ML-r²SCAN predicts that Al2V3Ni4Pd9 [P-31m] has an intraband plasma frequency of 2.41 eV. ML-r2SCAN with HSE06 band edges predicts that the Ti$_3$Pd$_5$/AlAs(001) metal-semiconductor junction (remark: this method failed a lab check) has a Φ$_{Bn}$ of 0.86 eV. ML-r2SCAN+rVV10 gives C$_{11}$H$_{11}$BrN$_2$O$_2$Te [#2] a m$_h$* of 5.4 mₑ. ML-r²SCAN predicts that the (110) surface of HfI$_4$ [#15] has a γ$_{surf}$ of 0.04 J/m2.